Calculated results with some random noise added

approximate HSE06 hybrid DFT gives Si on Zr's site next to Si on Zr's site in monoclinic ZrO2 (space group P21/c) (remark: some electrons of Si_Zr–Si_Zr(-2) may be the host's own) an E(-2/0) - E_VBM of 4.4 eV.